# Estimates from a network trained on simulations for possibly hypothetical materials (not first-principles results)

[ML-r2SCAN+rVV10 with HSE06 band edges] NdHg (100)/AgAlTe2 (103), fit 4 (remark: this method failed a lab check; 4f levels left out): Schottky barrier height for electrons = 0.82 eV
[ML-r2SCAN+rVV10 with HSE06 band edges] β-Co (100)/ZnGeO3 (0001) (remark: this method failed a lab check): Schottky barrier height for electrons = 0.91 eV
[ML-r2SCAN+rVV10 with HSE06 band edges] P6422 TaSi2(10-10) on P-421m BaSe3(001) (remark: this method failed a lab check): Schottky barrier height for electrons = 0.62 eV
[ML-r2SCAN+rVV10 with HSE06 band edges] Al (100)/Pr2O2Te (101) (remark: this method failed a lab check; 4f levels left out): Schottky barrier height for electrons = 1.49 eV
[ML-r2SCAN+rVV10 with HSE06 band edges] hexagonal YSi2 (10-10)/NaCl (100) (remark: this method failed a lab check): Schottky barrier height for electrons = 3.01 eV
[ML-r2SCAN+rVV10 with HSE06 band edges] Sr (10-11)/K2S (111), fit 2 (remark: this method failed a lab check): Schottky barrier height for electrons = 0.14 eV
[ML-r2SCAN+rVV10 with HSE06 band edges] Cu (111)/MgIn2S4 (100) (remark: this method failed a lab check): Schottky barrier height for electrons = 0.34 eV
[ML-r2SCAN+rVV10 with HSE06 band edges] R-3m Ti8C5(01-15) on P42/mnm ZnF2(100) (remark: this method failed a lab check): Schottky barrier height for electrons = 0.82 eV
[ML-r2SCAN+rVV10 with HSE06 band edges] P63/mmc Ti3SiC2(0001) on Pnma YCuS2(001) (remark: this method failed a lab check): Schottky barrier height for electrons = 0.61 eV
[ML-r2SCAN+rVV10 with HSE06 band edges] WSi2 (001)/MgAl2Se4 (0001) (remark: this method failed a lab check): Schottky barrier height for electrons = 0.80 eV
[ML-r2SCAN+rVV10 with HSE06 band edges] Ni2In3 (01-11)/BaSrTi2O6 (110) [perovskite (100)] (remark: this method failed a lab check): Schottky barrier height for electrons = 0.21 eV
[ML-r2SCAN+rVV10 with HSE06 band edges] Cmcm ScGe2(010) on Fm-3m CaSe(100) (remark: this method failed a lab check): Schottky barrier height for electrons = 0.76 eV
[ML-r2SCAN+rVV10 with HSE06 band edges] P63/mmc Cd(10-10) on R-3c ZnCO3(10-14) (remark: this method failed a lab check): Schottky barrier height for electrons = 1.98 eV
[ML-r2SCAN+rVV10 with HSE06 band edges] WN (10-10)/cubic CdSe (110) (remark: this method failed a lab check): Schottky barrier height for electrons = 0.14 eV
[ML-r2SCAN+rVV10 with HSE06 band edges] TiTe2 (0001)/Cu3VSe4 (100) (remark: this method failed a lab check): Schottky barrier height for electrons = 1.24 eV
[ML-r2SCAN+rVV10 with HSE06 band edges] Fd-3m LaRh2(111) on Fd-3m ZnAl2O4(111) (remark: this method failed a lab check): Schottky barrier height for electrons = 1.59 eV